ML estimates for materials that may not exist (not calculations)

compound & space group & case & functional & remark & result \\
\hline
Pb(001) in contact with ThH2-structured Pt$_2$Si(101) & - & - & ML-r2SCAN+rVV10 & this method failed a lab check & W$_{sep}$ 1.7 J m⁻² \\
hexagonal N2 Sc1 Ta1 & P6$_3$/mmc & (0001) face & ML-r²SCAN & - & surface energy σ 3.2 J m⁻² \\
junction between In$_{0.625}$Al$_{0.0625}$Ga$_{0.3125}$As and In$_{0.4375}$Al$_{0.4375}$Ga$_{0.125}$As$_{0.3125}$P$_{0.6875}$ grown on InP(110) & - & - & ML-HSE06 with spin–orbit coupling & this method failed a lab check & conduction band discontinuity ΔE$_c$ (positive if higher in In$_{0.4375}$Al$_{0.4375}$Ga$_{0.125}$As$_{0.3125}$P$_{0.6875}$) 0.6 eV \\
CaHfO3/PbSn0.25Ti0.75O3 on LSAT(001) & - & - & an ML model of a dielectric-dependent hybrid with spin–orbit coupling & this method failed a lab check & valence band discontinuity ΔE$_v$ (positive if higher in CaHfO$_3$) -1.4 eV \\
cubic Ag3 Nb1 Se4 & P-43m & - & ML-r²SCAN & - & electronic part of the relative permittivity at the r²SCAN level 5.4 \\
P4/nmm SrHBr(001) on I-42d CdSnAs2(100) & - & - & ML-r2SCAN+rVV10 with HSE06 band edges & - & valence band discontinuity ΔE$_v$ (positive if higher in SrHBr) -2.0 eV \\
monoclinic Ca1 O8 Ti2 W1 & C2/m & - & ML-r²SCAN & - & estimated bandgap energy 2.5 eV \\
orthorhombic Br1 K4 O12 & Pna2$_1$ & - & ML-HSE & - & estimated bandgap energy 1.8 eV \\
trigonal Ba1 Fe1 O2 & P3$_1$21 & - & ML-r2SCAN+U & - & hole eff. mass 9 m_0 \\
junction between GaAs and GaAs$_{0.3125}$P$_{0.6875}$ grown on In$_{0.9375}$Ga$_{0.0625}$P(001) & - & - & ML-HSE06 with spin–orbit coupling & this method failed a lab check & conduction band discontinuity ΔE$_c$ (positive if higher in GaAs$_{0.3125}$P$_{0.6875}$) 0.2 eV \\
crystalline TaV on amorphous HfO2 & - & - & ML-r²SCAN & a learned potential made the glass; this method failed a lab check & eWF 3.8 eV \\
cubic Fe4 Mg1 Zr1 & F-43m & (100) face & an ML model of the study of adsorption in HSE06+D4 (starting from r2SCAN's structures) & - & adsorption energy E$_{ads}$ of CO calculated using HSE06 with the D4 dispersion correction -2.6 eV \\
monoclinic Ge4 P6 Sr3 & P2$_1$/m & - & ML-r²SCAN & without LO-TO splitting & highest optical phonon frequency at Γ 385 cm-1 \\
a-S$_{0.76}$As$_{0.15}$Ge$_{0.09}$ & - & - & ML-r2SCAN+D3 & a learned potential made the glass & energy of formation -0.1 eV atom⁻¹ \\
HfCoBRu7Pt7 & P21/m & - & ML-r²SCAN & - & rigidity modulus 120 GPa \\
amorphous Si42Pt36Hf22 oxide & - & - & ML-r2SCAN+rVV10 & a learned potential made the glass & Young's modulus 73 GPa \\